Estimates, from a fitted model

For each compound: ML-estimated atomic volume [Å³/atom]; ML-estimated thermal conductivity [W/(m K)]
Sr9Al8O24, 12.81 3.23
yttrium iron selenide Y5Fe2Se2, 23.3 1.84
Ba2Cd2H12O15P2, 10.66 0.99
LaRh3Ga1.9Pt0.1 intermetallic [P6/mmm], 17.26 22.4
BaY0.5Gd0.5Mn2N5, 13.87 2.69
NaLiC2H10N2, 8.91 1.81
CrNd2O14Te4, 14.24 1.40
Lu4Rh7Sb6, 19.04 9.7
NdPtSn2 intermetallic [Cmcm], 23.5 16.4
scandium gold chloride Sc2Au5Cl21, 27.1 1.02
I3PPr3, 34.1 2.31
Cl2Ga6H4KN2, 17.38 2.05
BiOCl0.13Br0.87 [P4/nmm], 20.5 0.88
YMnCu4 intermetallic, 15.13 22.8
BiS6SbTi, 22.7 0.97
Ce7Ge10Ir8, 19.76 2.13